Estimated by a model fitted to DFT

ML-HSE06 predicts that one Zn atom in place of a host B atom paired with P substituting for N at nearest-neighbour distance in h-BN (space group P63/mmc) has a binding energy (Fermi level at the valence band's top) of 4.48 eV.
ML-estimated HSE06 predicts that a Cl atom occupying an O site beside a Be_Si substitution in hafnon, HfSiO4 has a reaction energy gain for Be_Si(-1) + Cl_O(+1) → Be_Si–Cl_O(0) of 2.17 eV.
estimated HSE06 gives one Be atom in place of a host Si atom and a single C interstitial on neighbouring sites in β-Si3N4 a binding energy associated with Be_Si(-2) + C_i(+1) → Be_Si–C_i(-1) of 2.62 eV.
surrogate HSE06 gives S on N's site next to Zr on Ga's site in wurtzite GaN (space group P63mc) a pair binding energy at total charge +2 of -0.73 eV.